SnSe (010) [Cmcm] on top of cubic RuAl (100) | ML-r2SCAN+rVV10 (remark: this method failed a lab check) | work of separation 3.34 J/m²
rhombohedral Sr₃P₂O₈ (011̄2) on top of cubic TaN (100) | ML-r2SCAN+rVV10 (remark: this method failed a lab check) | work of separation 0.99 J/m²